Estimates for ideal, clean interfaces

formula & theory & remark & work of separation W$_{sep}$ [J/m^2] \\
\hline
CaAg(111)/Ar(100) stack & ML-predicted r2SCAN+rVV10 & this method failed a lab check: work of separation & 0.13 \\
Cr$_3$C$_2$(001)/SrF$_2$(110) stack & ML-predicted r2SCAN+rVV10 & this method failed a lab check: work of separation & 0.66 \\
Cu$_3$Sn(001)/Ni$_3$S$_2$(10$\bar{1}$1) stack & ML-predicted r2SCAN+rVV10 & - & 1.24 \\
Ce(111) on Ta2O5(100) (B-type pentoxide structure) & ML-predicted r2SCAN+rVV10 & this method failed a lab check: a work of adhesion's change between two substrates & 1.98 \\
NbIr$_3$(110)/Ga$_2$AsP(112) [zincblende (110)] stack & ML-predicted r2SCAN+rVV10 & this method failed a lab check: work of separation & 3.69 \\
P63/mmc CrSb(0001) on P63/mmc Mg(0001) & ML-predicted r2SCAN+rVV10 & - & 1.39 \\
Pd$_2$B(110)/Ti(10$\bar{1}$1) stack & ML-predicted r2SCAN+rVV10 & - & 4.01 \\
LuMg(110)/Au(100) stack & ML-predicted r2SCAN+rVV10 & - & 3.65 \\
Co$_2$Si(101)/GeSb$_2$Te$_4$(0001) stack & ML-predicted r2SCAN+rVV10 & this method failed a lab check: work of separation & 1.69 \\
TmTl(110)/HgPo(110) stack & ML-predicted r2SCAN+rVV10 & - & 1.94 \\
AuZn(110)/W$_5$Si$_3$(100) stack & ML-predicted r2SCAN+rVV10 & - & 2.55 \\
Tc(10$\bar{1}$0)/Si(100) stack & ML-predicted r2SCAN+rVV10 & this method failed a lab check: work of separation & 3.62 \\